Rough figures, taken from calculations and perturbed at random

Calculations on nitrogen substituting for oxygen next to copper in an interstitial position in corundum (Al2O3) with approximate HSE06 yield an E_bind for (N_O–Cu_i)•• from N_O× + Cu_i•• (positive if bound) of 0.93 eV.
Calculations on La on Zr's site next to Nb on Zr's site in monoclinic ZrO2 (P21/c) with approximate HSE06 yield an E_bind for neutral defects (positive if bound) of 3.52 eV.
Calculations on O on C's site next to S on C's site in 4H-SiC (P63mc) with approximate HSE06 (remark: O_C–S_C(+4) may not be converged) yield a (4+/2+) level relative to the valence band maximum of 1.56 eV.
Calculations on tellurium substituting for phosphorus next to hydrogen in an interstitial position in cubic GaP with approximate HSE06 (remark: Te_P–H_i(+2) is lower with its parts further apart) yield an E_bind for (Te_P–H_i)•• from Te_P• + H_i• (positive if bound) of -1.32 eV.
With approximate HSE06, we obtain for beryllium substituting for indium next to zinc substituting for indium in zinc blende InP (F-43m, no. 216) (remark: the host may rearrange around Be_In–Zn_In(0)) a (0/2-) level relative to the valence band maximum of -0.22 eV.
With approximate HSE06, we obtain for titanium substituting for silicon next to a nitrogen vacancy in beta-N4Si3 (P6_3/m, no. 176) an E_bind for (Ti_Si–V_N)′′ from Ti_Si′ + V_N′ (positive if bound) of 1.79 eV.
With approximate HSE06, we obtain for Pt migration by the interstitial mechanism in ZnO (P63mc) (wurtzite, charge 0) an E_mig within the (0 0 1) plane of 1.41 eV.
Calculations on diffusion of interstitial nitrogen in O3Sc2 (Ia-3, no. 206) (bixbyite, triply negative) with approximate r²SCAN (remark: In r2SCAN a form with the displaced host atom further from the guest, or the host further rearranged, lies up to 0.3 eV below the lowest compact form) yield an E_mig for 3D diffusion of 2.36 eV.
With approximate r²SCAN, we obtain for diffusion of interstitial chromium in SZn (F-43m, no. 216) (zinc-blende, singly positive, unpaired electrons: 5) an E_mig for 3D diffusion of 0.66 eV.
Calculations on silicon substituting for lanthanum next to a lanthanum vacancy in hexagonal La2O3 with approximate HSE06 (remark: the host may rearrange around Si_La–v_La(0); Si_La–v_La can rearrange into a lower defect; the host may rearrange around v_La(0)) yield an E_bind for neutral defects (positive if bound) of 4.09 eV.
Calculations on tungsten substituting for indium next to an oxygen self-interstitial in GaInO4Zn (P2/m, no. 10) (long-range-ordered alloy) with approximate HSE06 (remark: W_In(+3) may not be converged) yield an E_bind for (W_In–O_i)••• from W_In••• + O_i× (positive if bound) of 0.45 eV.
Calculations on C on N's site next to a vacancy of N in Si2N2O (Cmc21) with approximate HSE06 (remark: C_N–v_N(0) can rearrange into a lower defect; C_N–v_N can rearrange into a lower defect) yield a (0/-) level relative to the valence band maximum of 3.77 eV.